{"compound": "ReB2", "space_group": "P63/mmc", "method": "ML-r2SCAN, quasi-harmonic to first order", "mean linear thermal expansion at 300 K by r2SCAN [10⁻⁶/K]": 4}
{"compound": "BaRhPdAl₅", "space_group": "Imm2, #44", "method": "ML-r²SCAN", "energy of formation [eV per atom]": -0.7}
{"compound": "ThMg7B16", "space_group": "P-62c", "system": "Mg and B on each other's sites, charge: 0", "method": "ML-r²SCAN", "energy to exchange two nearby atoms [eV]": 3.7}
{"compound": "(010)-oriented CaPdIn surface", "space_group": "Pbcm, #57", "method": "ML-r²SCAN", "surface energy [J/m²]": 1.0}
{"compound": "amorphous Sn38In32Mo30 oxide", "method": "ML-r2SCAN+rVV10", "remark": "a learned potential made the glass", "density [g/cm³]": 6.3}
{"compound": "Se₅Cl₂F₃", "space_group": "P3̄1m, #162", "method": "ML-r2SCAN+rVV10", "energy of formation [eV per atom]": -0.7}
{"compound": "Na3LiHf2O6", "space_group": "C2/m", "method": "ML-r²SCAN", "energy of formation [eV per atom]": -2.9}
{"compound": "In0.3125Ga0.6875Sb/Hg0.375Zn0.0625Mg0.5625Se on InAs(001)", "method": "ML-HSE06 with spin–orbit coupling", "remark": "this method failed a lab check", "electron barrier from the first layer into the second [eV]": -0.4}